Machine-learning estimates, not calculations

[surrogate r2SCAN+rVV10] cadmium germanium arsenide (100) [I4̄2d]/silver aluminum sulfide (101) [I4̄2d]: ideal work of separation = 0.71 J/m2
[surrogate r2SCAN+rVV10] P4/nmm HfSiS(001) on Pm-3m LuPd(100): ideal work of separation = 2.35 J/m2
[surrogate r2SCAN+rVV10] hafnium oxide (010) [Pbca]/lithium zinc nitride (110) [F4̄3m]: ideal work of separation = 1.13 J/m2
[surrogate r2SCAN+rVV10] Cu₃Al (021) [Pmmn]/molybdenum mononitride (101̄1) [P6₃mc]: ideal work of separation = 2.99 J/m2
[surrogate r2SCAN+rVV10] Zr₅Al₃C (101̄0) [P6₃/mcm]/Pt₅Se₄ (001) [P2₁/c]: ideal work of separation = 2.84 J/m2
[surrogate r2SCAN+rVV10] manganese aluminum (001) [P4/mmm]/platinum(II) sulfide (110) [P4₂/mmc] (remark: this method failed a lab check: work of separation): ideal work of separation = 3.07 J/m2
[surrogate r2SCAN+rVV10] Nb₆C₅ (110) [C2/m]/nickel(II) sulfide (112̄0) [R3m]: ideal work of separation = 2.76 J/m2
[surrogate r2SCAN+rVV10] TbMg (110) [Pm3̄m]/rhodium (111) [Fm3̄m]: ideal work of separation = 4.27 J/m2
[surrogate r2SCAN+rVV10] calcium (111) [Fm3̄m]/lithium telluride (111) [Fm3̄m] (remark: this method failed a lab check: work of separation): ideal work of separation = 0.56 J/m2
[surrogate r2SCAN+rVV10] tungsten (100) [Pm3̄n]/MgAu (100) [Pm3̄m]: ideal work of separation = 3.44 J/m2
[surrogate r2SCAN+rVV10] lead (111) [Fm3̄m]/beryllium sulfide (111)A [F4̄3m] (remark: this method failed a lab check: work of separation): ideal work of separation = 0.6 J/m2
[surrogate r2SCAN+rVV10] copper diselenide (001) [Pnnm]/TaNi₂ (110) [I4/mmm]: ideal work of separation = 3.16 J/m2
[surrogate r2SCAN+rVV10] zinc thioaluminate (110) [Fd3̄m]/barium stannate (110) [Pm3̄m]: ideal work of separation = 1.41 J/m2
[surrogate r2SCAN+rVV10] chrome carbide (001) [Pnma]/strontium titanate (100) [Pm3̄m] (remark: this method failed a lab check: work of separation): ideal work of separation = 3.11 J/m2
[surrogate r2SCAN+rVV10] Mo₃B₂ (110) [P4/mbm]/thorium monotelluride (110) [Pm3̄m]: ideal work of separation = 3.23 J/m2
[surrogate r2SCAN+rVV10] P42/mnm GeO2(101) on P63mc GaN(10-10): ideal work of separation = 0.93 J/m2
[surrogate r2SCAN+rVV10] Nb₃Al₂C (100) [P4₁32]/tantalum arsenide (001) [I4₁md]: ideal work of separation = 4.72 J/m2
[surrogate r2SCAN+rVV10] tungsten (100) [Pm3̄n]/hafnium ditelluride (0001) [P3̄m1]: ideal work of separation = 1.66 J/m2
[surrogate r2SCAN+rVV10] Ti₆Ge₅ (010) [Ibam]/silicon (110) [Fd3̄m] (remark: this method failed a lab check: work of separation): ideal work of separation = 2.39 J/m2
[surrogate r2SCAN+rVV10] NbPd₃ (101) [I4/mmm]/Sr₄As₂O (001) [I4/mmm] (remark: this method failed a lab check: work of separation): ideal work of separation = 1.66 J/m2
[surrogate r2SCAN+rVV10] tungsten ditelluride (001) [Pmn2₁]/copper gallium sulfide (101) [I4̄2d] (remark: this method failed a lab check: work of separation): ideal work of separation = 0.3 J/m2
[surrogate r2SCAN+rVV10] Cu₃Au (110) [Pm3̄m]/Sr₂PdO₃ (101) [Immm] (remark: this method failed a lab check: work of separation): ideal work of separation = 1.56 J/m2
[surrogate r2SCAN+rVV10] magnesium oxide (100) [Fm3̄m]/Ca₃SnO (100) [Pm3̄m]: ideal work of separation = 0.44 J/m2
[surrogate r2SCAN+rVV10] TbZn (100) [Pm3̄m]/zinc aluminate (100) [Fd3̄m] (remark: this method failed a lab check: work of separation): ideal work of separation = 3.51 J/m2
[surrogate r2SCAN+rVV10] MnIr (110) [P4/mmm]/strontium titanate (110) [Pm3̄m] (remark: this method failed a lab check: work of separation): ideal work of separation = 1.52 J/m2
[surrogate r2SCAN+rVV10] Pb₂OClF (111) [Cmme]/lithium bromide (110) [Fm3̄m]: ideal work of separation = 0.48 J/m2
[surrogate r2SCAN+rVV10] Pm-3m Ti3AlN(111) on P-3m1 Ag2F(10-10): ideal work of separation = 3.54 J/m2
[surrogate r2SCAN+rVV10] P41212 SiO2(101) on Pnnm FeSe2(001): ideal work of separation = 1.27 J/m2
[surrogate r2SCAN+rVV10] Zr₂Ni (101) [I4/mcm]/Na₂PtO₂ (011) [Immm] (remark: this method failed a lab check: work of separation): ideal work of separation = 1.57 J/m2
[surrogate r2SCAN+rVV10] platinum dioxide (100) [Pnnm]/InGaSb₂ (112) [P4̄m2] [zincblende (110)]: ideal work of separation = 2.17 J/m2
[surrogate r2SCAN+rVV10] ThRh₃ (100) [Pm3̄m]/Cu₂ZnSiTe₄ (001) [I4̄2m] (remark: this method failed a lab check: work of separation): ideal work of separation = 2.84 J/m2
[surrogate r2SCAN+rVV10] hafnium dodecaboride (100) [Fm3̄m]/YGe (001) [Cmcm]: ideal work of separation = 2.53 J/m2